## Y2TaTi3Nb6B2C9 (10-10) [P6_3mc, No. 186]
ML-DFT-r2SCAN results
electron work function: 3.54 eV

## ZrSiTe [P4/nmm], (110) surface
ML-DFT-r2SCAN results
electron work function: 4.62 eV